Estimated by a model fitted to DFT

Within ML-estimated HSE06, the Lu_Hf–Al_Hf complex in baddeleyite-type hafnium oxide is found to have a binding energy (positive means attraction) for Al_Hf⁻ + Lu_Hf⁻ ⇌ (Al_Hf-Lu_Hf)²⁻ of -0.01 eV.

Within ML-predicted HSE06, the P_C–Fe_C complex in 4H-silicon carbide is found to have a binding energy (positive means attraction) for Fe_C⁰ + P_C⁺ ⇌ (Fe_C-P_C)⁺ of 0.08 eV.

The Beᵢ–Te_Si complex in diamond cubic silicon (No. 227) was studied in surrogate HSE06, where its binding energy (positive means attraction) for EF at midgap equals 0.81 eV.

Within ML-estimated HSE06, the W_Zr–Ta_Zr complex in monoclinic zirconia (No. 14) (remark: shallow levels aren't counted) is found to have an ε(0/+) − Ev of 4.51 eV.

Within ML-predicted HSE06, the Hf_O–Be_Zr complex in HZO (HfZrO₄) (No. 7) (ordered mixed crystal) is found to have a binding energy (positive means attraction) for Be_Zr⁻ + Hf_O⁶⁺ ⇌ (Be_Zr-Hf_O)⁵⁺ of 4.08 eV.

The Naᵢ–C_Ga complex in hexagonal gallium nitride was studied in ML-HSE06 (remark: shallow levels aren't counted), where its ε(0/2+) − Ev equals 2.82 eV.